{"compound": "Be7SiN6", "space_group": "P-4m2", "method": "ML-DFT (r2SCAN)", "compression modulus [GPa]": 231}
{"compound": "Mo2SeS3", "space_group": "P3m1", "system": "S and Se on each other's sites, charge: 0", "method": "ML-r2SCAN+rVV10", "site-exchange energy for two neighboring atoms [eV]": -0.16}
{"compound": "amorphous Dy0.5Pr0.5O1.29N0.14 on GaN", "method": "ML-r2SCAN with hybrid band edges", "remark": "a learned potential made the glass; this method failed a lab check; 4f levels left out", "conduction band offset (CBO, Dy0.5Pr0.5O1.29N0.14 relative to GaN) [eV]": 1.21}
{"compound": "amorphous Fe37H63 at 2.213 g/cm³", "method": "ML-r2SCAN+rVV10", "remark": "a learned potential made the glass", "formation energy [eV per atom]": 0.19}
{"compound": "Hf2CuIr", "space_group": "Fm-3m", "method": "ML-DFT (r2SCAN)", "estimated band gap [eV]": 0.00}
{"compound": "Ga-Ba-O glass (cation ratio Ga:Ba = 87:13)", "method": "ML-r2SCAN+rVV10", "remark": "a learned potential made the glass", "Young's modulus E [GPa]": 91}
{"compound": "GeSc2", "space_group": "C2/m", "system": "(10-1) face", "method": "ML-DFT (r2SCAN)", "WF [eV]": 3.35}
{"compound": "CuCdGe2Se4", "space_group": "P-1", "system": "(010) surface", "method": "ML-r2SCAN+rVV10", "surface formation energy [J m⁻²]": 0.36}
{"compound": "Mg3WN4", "space_group": "Pmn2_1", "system": "native nitrogen interstitial (N_i)", "method": "ML-DD-RSH-CAM", "remark": "further charges may be stable", "acceptor ionization energy (−/0) [eV]": 3.47}
{"compound": "PdS", "space_group": "P42/m", "system": "Nd on Pd's site, in the growth that favours it most", "method": "ML-r2SCAN with HSE06 band edges", "remark": "further charges may be stable", "formation energy ΔEf with the Fermi level at the center of the bandgap [eV]": 0.71}
{"compound": "Ti-Hf-Y-Si-O glass (cation ratio Ti:Hf:Y:Si = 32:32:25:11)", "method": "ML-r2SCAN+rVV10", "remark": "a learned potential made the glass", "Young's modulus E [GPa]": 122}
{"compound": "Li5MgPSe4S2", "space_group": "P2_1", "system": "erbium-on-lithium substitution (ErLi)", "method": "an ML model of the study of a defect (r2SCAN, against HSE06's band edges)", "remark": "further charges may be stable", "defect formation energy at mid-gap under the most favorable growth conditions [eV]": 2.38}
{"compound": "Mg5Ga6O14", "space_group": "Cmc2_1", "system": "(010) face", "method": "ML-DFT (r2SCAN)", "ionization energy [eV]": 6.71}
{"compound": "ordered Ba1.2Sr0.8ZnInCo6", "space_group": "R-3", "method": "ML-DFT (r2SCAN)", "formation energy from the elements [eV per atom]": 0.03}
{"compound": "Hf-Si-Ta-O glass (cation ratio Hf:Si:Ta = 60:20:20)", "method": "ML-r2SCAN+rVV10", "remark": "a learned potential made the glass", "Young's modulus E [GPa]": 114}
{"compound": "MgF2(101) covered by CuZn(110)", "method": "ML-r2SCAN+rVV10 with HSE06 band edges", "ΦBn [eV]": 3.25}